ML estimates for real and hypothetical materials (not simulated directly)

[ML-DFT-r2SCAN] YScNi2Al intermetallic [Imm2]: cohesive energy = 4.75 eV/atom
[ML-DFT-r2SCAN] Ga3Fe2Ni4Ge6P3 [R-3m]: cohesive energy = 4.07 eV/atom
[ML-DFT-r2SCAN] Ac3B2P [P6_3/mmc]: cohesive energy = 5.05 eV/atom
[ML-r²SCAN+rVV10] WIrTe4 (tungsten iridium telluride) [Fdd2]: cohesive energy = 4.47 eV/atom
[ML-r²SCAN+rVV10] K2BaSr4S6 (potassium barium strontium sulfide) [P2_1/c]: cohesive energy = 4.54 eV/atom
[ML-r²SCAN+rVV10] ordered Ca0.5Sr0.5Te [P4/mmm]: cohesive energy = 4.23 eV/atom
[ML-DFT-r2SCAN] Sc8As3Co4Se [R-3m]: cohesive energy = 4.81 eV/atom
[ML-r²SCAN+rVV10] RbGaTe2 (rubidium gallium telluride) [R3m]: cohesive energy = 2.93 eV/atom
[ML-DFT-r2SCAN] WPtF6 (tungsten platinum fluoride) [R-3]: cohesive energy = 4.44 eV/atom
[ML-r²SCAN+rVV10] ZnH27C23N2O10 [P-1]: cohesive energy = 4.84 eV/atom
[ML-r²SCAN+rVV10] Ca2RuCl6 (calcium ruthenium chloride) [C2/m]: cohesive energy = 4.10 eV/atom
[ML-r²SCAN+rVV10] Ba8SiGa2 [C2/m]: cohesive energy = 2.86 eV/atom